Approximate values from a learned model for materials that may not exist (not first-principles results).

Calculations on MgAlSbTe [R3m, rhombohedral] with ML-HSEsol yield a static dielectric constant of 9.4.

Calculations on Nb<sub>2</sub>Ru<sub>3</sub>Ge<sub>2</sub> [R3m, rhombohedral] with ML-r2SCAN yield a static dielectric constant of 54.8.